ML estimates.

formula & space group & case & functional & remark & result \\
\hline
Pa3Mg2IrAl3 & P-6 & - & ML-r2SCAN & - & shear modulus G 47.7 GPa \\
film of ZrNi2Ga on H-terminated diamond(110) & - & - & ML-r2SCAN & - & interfacial energy γ 0.49 J/m² \\
interface of β-AlGaO3 with β-(In0.125Ga0.875)2O3 (substrate: β-Al0.25Ga1.75O3(010)) & - & - & an ML model of a dielectric-dependent hybrid with spin–orbit coupling & this method failed a lab check & VBO (β-AlGaO3 relative to β-In0.25Ga1.75O3) 0.02 eV \\
non-crystalline Ti0.65Si0.35OxNy (N/(N+O) = 0.16) & - & - & ML-r²SCAN with HSE06's shift & a learned potential made the glass; this method failed a lab check & estimated optical band gap E_g from the Tauc plot 3.68 eV \\
MgS0.375Se0.3125Te0.3125/In0.9375Al0.0625As on GaSb(110) & - & - & ML-HSE06 with spin–orbit coupling & this method failed a lab check & CBO (In0.9375Al0.0625As relative to MgS0.375Se0.3125Te0.3125) -1.24 eV \\
Cu2ZnGeTe2S2 & C2 & - & ML-r2SCAN & - & κ_L (avg., isotopically pure, 300 K, r2SCAN-BTE) 6.5 W m-1 K-1 \\
AlFe2SbS2 & P21/m & - & ML-r2SCAN & - & incompressibility 41.9 GPa \\
LiHo3GeS7 & P63 & 300 K & ML-r2SCAN & - & isotope-pure lattice thermal conductivity (LTC) 1.78 W m-1 K-1 \\
amorphous Ti50C29Ta21 oxide & - & - & ML-r2SCAN & a learned potential made the glass & low-frequency dielectric constant 18.0 \\
Zr3GeC2 & P63/mmc & - & ML-r2SCAN & - & incompressibility 172 GPa \\
Th6Al2As5N4 & P43 & - & ML-r2SCAN & - & ΔE_f -1.61 eV/atom \\
AgGaSiTe4 & I-4 & - & ML-DD-RSH-CAM with spin-orbit coupling & - & estimated electronic band gap 1.68 eV \\
TaBe2B2 & Cmc21 & - & ML-r2SCAN & - & plasma frequency 5.00 eV \\
Mg4ZnS5 & P3m1 & (11-20) surface, from the bulk band edges & ML-r²SCAN+rVV10 & - & E_vac − E_VBM 6.41 eV \\
film of TaN on AlGaN2(000-1) & - & - & ML-r2SCAN & - & interfacial energy γ -1.24 J/m² \\
Ag2InAsSe4 & Pmn21 & (010) surface & ML-r2SCAN & - & surface energy γ 0.13 J/m² \\